Estimates from a network trained on simulations for real and hypothetical materials (not calculations)

With ML-r2SCAN, we obtain for tetragonal barium tellurate in #82 a static dielectric constant κ of 8. Calculations on monoclinic Hg2AlTe3 in #12 with ML-r2SCAN+rVV10 (remark: without LO-TO splitting) yield a highest phonon wavenumber at q = 0 (without LO–TO splitting) of 351 1/cm. Calculations on a neutral Al-site vacancy in triclinic AlH2CO in #2 (Al-rich) with ML-r2SCAN+rVV10 yield an E_form of 5.8 eV. Calculations on the (121) face of orthorhombic Sc2AsGe3 in #62 with ML-r2SCAN yield a surface energy γ of 0.9 J m-2. With ML-r2SCAN+rVV10, we obtain for the MoSi2(110)–Pt3Sn(111) interface (remark: this method failed a lab check) a work of separation (WoS) of 3.5 J m-2. Calculations on C11H21ICl4N2 in Cmc21 with ML-HSE06 yield a predicted band gap of 4.3 eV. Calculations on the CdSSe (Se content 31.25%)/In0.1875Al0.75Ga0.0625As0.625Sb0.375 interface, coherently strained to (001)-oriented In0.625Al0.375As with ML-HSE06+SOC (remark: this method failed a lab check) yield a barrier height for holes going from the first layer to the second layer of -1.3 eV. Calculations on Ag3Sn(001) [Pmmn] on V2C(010) [Pbcn] with ML-r2SCAN+rVV10 (remark: this method failed a lab check) yield a work of interfacial separation of 2.7 J m-2. With ML-r2SCAN, we obtain for tetragonal Hf8Sn in #139 an incompressibility of 110 GPa. Calculations on LaTe(100) [Fm-3m] on top of TaVO5(100) [Pnma] with ML-r2SCAN+rVV10 with HSE06 band edges (remark: this method failed a lab check) yield a ΦBn of 0.0 eV. With ML-r2SCAN+rVV10, we obtain for the (112) surface of Cs2CoTe3S in Immm an ionization potential (IP) of 4.0 eV. With ML-r2SCAN, we obtain for the (11-20) face of rhombohedral Hf3BC in #167 an E_vac − EF of 3.2 eV.